Rough figures, taken from calculations and perturbed at random.

The ΔE<sub>c</sub> (In<sub>0.5</sub>Al<sub>0.5</sub>As relative to In<sub>0.5</sub>Ga<sub>0.5</sub>As) obtained with approximate r²SCAN for the interface of In<sub>0.5</sub>Al<sub>0.5</sub>As grown on (001) In<sub>0.5</sub>Ga<sub>0.5</sub>As is about 0.68 eV.
Question: For interstitial chlorine (Cl<sub>i</sub>) diffusion in corundum aluminium oxide (-1 charge state) (remark: In r2SCAN a form with the displaced host atom further from the guest, or the host further rearranged, lies up to 0.2 eV below the lowest compact form; The r2SCAN search in 270 sites also met a path whose top is at only about 0.8 eV), what is the E<sub>m</sub> (3D) in approximate r²SCAN? Answer: about 1.22 eV.
Within approximate r²SCAN, the lowest energy found at a separation of 4.56 Å relative to the nearest-neighbor pair (charge state -2) for Hf on Zr's site next to Mg on Zr's site in monoclinic ZrO2 (P21/c) comes to about 0.0 eV.
Q: What is the approximate HSE E<sub>b</sub> for neutral pair from neutral constituents (positive means attraction) for the oxygen-bismuth pair (O<sub>i</sub>–Bi<sub>Si</sub>) in elemental silicon-I? A: -0.2 eV.
Modelling iridium-vacancy-assisted migration of iridium-site gold in fcc iridium with approximate r²SCAN, one finds that the binding energy of the solute-vacancy pair (positive when bound) is about 0.30 eV.
Our approximate HSE06+SOC estimate of the ΔE<sub>c</sub> (Hg<sub>0.5</sub>Mg<sub>0.5</sub>S relative to MgS) for MgS/Hg0.5Mg0.5S on GaAs(001) is about -1.19 eV.
The E<sub>b</sub> for Fermi energy at the conduction band edge (positive means attraction) that approximate HSE assigns to the silicon-indium pair (Si<sub>Ga</sub>–In<sub>Ga</sub>) in monoclinic gallia is 0.17 eV.
In the case of Be_Al or Be_Ga at the Al<sub>0.25</sub>Ga<sub>0.75</sub>N/GaN(0001) interface (2.85×10¹⁴ atoms/cm²), the E<sub>seg</sub> (relative to bulk Al<sub>0.25</sub>Ga<sub>0.75</sub>N) from approximate HSE is about 0.06 eV.
